Surrogate-model predictions

surrogate r2SCAN+rVV10 gives Pt2B(0001) (P63/mmc)/Na3Sb(10-10) (P63/mmc) (remark: this method failed a lab check: work of separation) a work per unit area to separate the interface into two free surfaces of 1.52 J m-2.
surrogate r2SCAN+rVV10 predicts that HgIn(01-12) (R-3m)/Ta2N(11-2-1) (P-31m) has a work per unit area to separate the interface into two free surfaces of 2.16 J m-2.
surrogate r2SCAN+rVV10 gives P4/mcc NbTe4(111) on Fd-3m ZrMo2(111) a work per unit area to separate the interface into two free surfaces of 3.14 J m-2.
surrogate r2SCAN+rVV10 gives Ta2C(0001) (P-3m1)/DyH2(111) (Fm-3m) a work per unit area to separate the interface into two free surfaces of 2.58 J m-2.
surrogate r2SCAN+rVV10 gives AlTi4N3(0001) (P63/mmc)/BaAg5(0001) (P6/mmm) a work per unit area to separate the interface into two free surfaces of 3.11 J m-2.
surrogate r2SCAN+rVV10 predicts that NbSb2(10-1) (C2/m)/TaO2(110) (P42/mnm) has a work per unit area to separate the interface into two free surfaces of 0.89 J m-2.
surrogate r2SCAN+rVV10 predicts that Ta2Ni(110) (I4/mcm)/PtSe2(0001) (P-3m1) has a work per unit area to separate the interface into two free surfaces of 2.54 J m-2.
surrogate r2SCAN+rVV10 predicts that P63/mmc Nb2GaC(0001) on Fm-3m SnTe(111) (remark: this method failed a lab check: work of separation) has a work per unit area to separate the interface into two free surfaces of 2.92 J m-2.
surrogate r2SCAN+rVV10 predicts that Fm-3m Cu(110) on P-3m1 Mg3Nb6O11(11-20) (remark: this method failed a lab check: work of separation) has a work per unit area to separate the interface into two free surfaces of 1.53 J m-2.
surrogate r2SCAN+rVV10 predicts that CuAl(10-1) (C2/m)/Ag(110) (Fm-3m) has a work per unit area to separate the interface into two free surfaces of 2.48 J m-2.
surrogate r2SCAN+rVV10 gives Mn3Ga(001) (I4/mmm)/Ta2C(0001) (P-3m1) a work per unit area to separate the interface into two free surfaces of 4.58 J m-2.
surrogate r2SCAN+rVV10 predicts that Cu2CdSiTe4(001) (I-42m)/Ba2ZrO4(001) (I4/mmm) has a work per unit area to separate the interface into two free surfaces of 0.81 J m-2.
surrogate r2SCAN+rVV10 gives NbAs2(20-1) (C2/m)/LuMg(100) (Pm-3m) a work per unit area to separate the interface into two free surfaces of 3.43 J m-2.
surrogate r2SCAN+rVV10 gives P63/mmc ZrNi3(0001) on Pmmn RuB2(100) a work per unit area to separate the interface into two free surfaces of 4.52 J m-2.
surrogate r2SCAN+rVV10 gives AgI(110) (F-43m)/CdS(11-20) (P63mc) a work per unit area to separate the interface into two free surfaces of 0.29 J m-2.
surrogate r2SCAN+rVV10 predicts that YH2(110) (Fm-3m)/Ti2AlN(0001) (P63/mmc) has a work per unit area to separate the interface into two free surfaces of 1.98 J m-2.
surrogate r2SCAN+rVV10 predicts that LaH2(111) (Fm-3m)/CuGaSe2(101) (I-42d) (remark: this method failed a lab check: work of separation) has a work per unit area to separate the interface into two free surfaces of 1.67 J m-2.
surrogate r2SCAN+rVV10 predicts that PbI2(0001) (P63mc) [4H polytype]/YCuS2(100) (Pnma) has a work per unit area to separate the interface into two free surfaces of 0.25 J m-2.
surrogate r2SCAN+rVV10 predicts that Pm-3m NbIr3(100) on Pm-3m YMg(100) has a work per unit area to separate the interface into two free surfaces of 4.61 J m-2.
surrogate r2SCAN+rVV10 gives BaPd(010) (Cmcm)/Ta5B6(010) (Cmmm) a work per unit area to separate the interface into two free surfaces of 1.95 J m-2.
surrogate r2SCAN+rVV10 gives ZrN(100) (Fm-3m)/LuRh2(100) (Fd-3m) a work per unit area to separate the interface into two free surfaces of 2.92 J m-2.
surrogate r2SCAN+rVV10 predicts that TiAl(001) (P4/mmm)/Zr3AlN(001) (Cmcm) has a work per unit area to separate the interface into two free surfaces of 3.86 J m-2.
surrogate r2SCAN+rVV10 predicts that Ti3AlC(100) (Pm-3m)/ScS(100) (Fm-3m) has a work per unit area to separate the interface into two free surfaces of 1.88 J m-2.
surrogate r2SCAN+rVV10 gives Pb(100) (Fm-3m)/Na2O(111) (Fm-3m) (remark: this method failed a lab check: work of separation) a work per unit area to separate the interface into two free surfaces of 0.43 J m-2.
surrogate r2SCAN+rVV10 predicts that Ag3AsS4(010) (Pmn21)/Mg2Si(111) (Fm-3m) has a work per unit area to separate the interface into two free surfaces of 1.2 J m-2.
surrogate r2SCAN+rVV10 gives Co2Al9(001) (P21/c)/LaSF(001) (P4/nmm) (remark: this method failed a lab check: work of separation) a work per unit area to separate the interface into two free surfaces of 1.06 J m-2.
surrogate r2SCAN+rVV10 predicts that Fm-3m Ca(111) on P-3m1 ThCu2P2(0001) (remark: this method failed a lab check: work of separation) has a work per unit area to separate the interface into two free surfaces of 2.36 J m-2.
surrogate r2SCAN+rVV10 gives Cu3Al(100) (Pmmn)/La(0001) (P63/mmc) a work per unit area to separate the interface into two free surfaces of 2.59 J m-2.
surrogate r2SCAN+rVV10 predicts that NbB(001) (Cmcm)/Sn(101) (I41/amd) has a work per unit area to separate the interface into two free surfaces of 2.65 J m-2.
surrogate r2SCAN+rVV10 gives Nb5Ge3(110) (I4/mcm)/Ta6S(001) (C2/c) a work per unit area to separate the interface into two free surfaces of 4.93 J m-2.
surrogate r2SCAN+rVV10 predicts that Ti(0001) (P63/mmc)/Ta2Si(112) (I4/mcm) has a work per unit area to separate the interface into two free surfaces of 4.83 J m-2.
surrogate r2SCAN+rVV10 predicts that Immm Ti3B4(001) on I4/mmm Bi2O2Te(112) (remark: this method failed a lab check: work of separation) has a work per unit area to separate the interface into two free surfaces of 2.7 J m-2.